These calculated values have been blurred a little, so none is exact.

With approximate HSE06, the E$_{seg}$ (relative to bulk GaN) for substitutional P on the N site at the In$_{0.25}$Ga$_{0.75}$N/GaN(0001) interface (areal density 2.85 × 10¹⁴ cm⁻²) is about -0.39 eV.
In the case of an interfacial Sn impurity occupying the Al, Ga or In site in the In$_{0.5}$Al$_{0.5}$As-on-In$_{0.5}$Ga$_{0.5}$As(001) heterostructure (areal density 0.72 × 10¹⁴ cm⁻²), the E$_{seg}$ (relative to bulk In$_{0.5}$Ga$_{0.5}$As) from approximate r2SCAN is 0.08 eV.
Applied to Sb replacing As or P at the interface of In$_{0.5}$Ga$_{0.5}$As grown on InP(001) (areal density 1.43 × 10¹⁴ cm⁻²), approximate HSE06 gives the E$_{seg}$ (relative to bulk In$_{0.5}$Ga$_{0.5}$As) as 0.05 eV.
At the approximate r2SCAN level, the energy of segregation from the germanium interior to the interface for In in place of Ge or Si at the interface of Ge on Si(110) (1.59×10¹⁴ per cm²) is about 0.08 eV.
The predicted E$_{seg}$ (relative to bulk GaP) for F (interstitial) at the boundary between the GaP layer and the underlying Si(001) (areal density 0.84 × 10¹⁴ cm⁻²), using approximate r2SCAN, is -0.3 eV.
With approximate r2SCAN, the E$_{seg}$ (relative to bulk In$_{0.5}$Al$_{0.5}$As) for Zn replacing Al or In at the interface of In$_{0.5}$Al$_{0.5}$As grown on InP(001) (areal density 0.72 × 10¹⁴ cm⁻²) is about 0.0 eV.
Turning to Tl_Ge or Tl_Si at the Ge/Si(001) interface (areal density 1.69 × 10¹⁴ cm⁻²), the approximate r2SCAN energy of segregation from the silicon interior to the interface amounts to -0.47 eV.
For Sn replacing Al or Ga at the interface of Al$_{0.5}$Ga$_{0.5}$As grown on GaAs(001) (areal density 1.56 × 10¹⁴ cm⁻²), we find the approximate HSE06 E$_{seg}$ (relative to bulk Al$_{0.5}$Ga$_{0.5}$As) to be 0.0 eV.
What does approximate HSE06 give for the energy of segregation from the silicon interior to the interface of Li (interstitial) at the boundary between the Si$_{0.5}$Ge$_{0.5}$ layer and the underlying Si(001) (areal density 1.69 × 10¹⁴ cm⁻²) (remark: the alloy is an ordered stand-in)? about -0.05 eV.
If you need the E$_{seg}$ (relative to bulk Si$_{0.75}$Ge$_{0.25}$) for substitutional Se on Ge or Si sites at the Si$_{0.75}$Ge$_{0.25}$/Si(110) interface (areal density 0.6 × 10¹⁴ cm⁻²) (remark: the alloy is an ordered stand-in), approximate r2SCAN gives about -0.02 eV.
The table lists the approximate r2SCAN E$_{seg}$ (relative to bulk In$_{0.25}$Ga$_{0.75}$As) for Sc replacing Ga or In at the interface of In$_{0.25}$Ga$_{0.75}$As grown on GaAs(001) (areal density 1.56 × 10¹⁴ cm⁻²) as 0.12 eV.
For substitutional Pb on Ge or Si sites at the Si$_{0.75}$Ge$_{0.25}$/Si(110) interface (areal density 0.6 × 10¹⁴ cm⁻²) (remark: the alloy is an ordered stand-in), the energy of segregation from the silicon interior to the interface expected from approximate r2SCAN is 0.01 eV.
